This document contains no calculations or measurements, only machine-learned estimates of what each named method would give. Some random noise has been added.

According to ML-estimated r2SCAN, the relaxed separation work for the Au(001)/TaN-terminated Ta2N(10-11) (ε-Fe2N structure) interface with 8.5e14 atoms/cm² of Ti (remark: not checked against measurements) equals 3.9 J/m^2.
For the Pb(111)/La2SiO5(100) (X1 oxyorthosilicate structure) junction incorporating a sheet density of 1.3e15 F atoms per cm² (remark: this method failed a lab check: a work of adhesion's change between two substrates), we find the ML-estimated r2SCAN+rVV10 interfacial work of separation to be about 1.4 J/m^2.
Question: For Al(111)/VB(101) (CrB structure) with H impurities at 8.1e14 cm⁻² between film and substrate (remark: this method has passed no lab check, and failed one on pairs that react), what is the impurity-modified work of separation in ML-estimated r2SCAN+rVV10? Answer: 1.7 J/m^2.
Modelling the interface between Al(111) and B-terminated ZrB2(0001) (aluminium diboride structure) containing N at a dose of 3.3e14 cm^-2 (remark: this method has passed no lab check, and failed one on pairs that react) with ML-estimated r2SCAN+rVV10, one finds that the interfacial work of separation is 3.0 J/m^2.
The ML-estimated r2SCAN+rVV10 relaxed work of separation for Au(001) deposited over 1.0e15 atoms/cm² of Mn on Ga2O3(010) (β-gallia structure) (remark: this method failed a lab check: a work of adhesion's change between two substrates) is 2.9 J/m^2.
